{"compound": "Dy3FeGaS7", "space_group": "#173", "method": "ML-r²SCAN", "remark": "without LO-TO splitting", "ω_max(Γ) [cm-1]": 395}
{"compound": "Y3ScNi8", "space_group": "#99", "method": "ML-r²SCAN", "free-carrier plasma frequency [eV]": 2.70}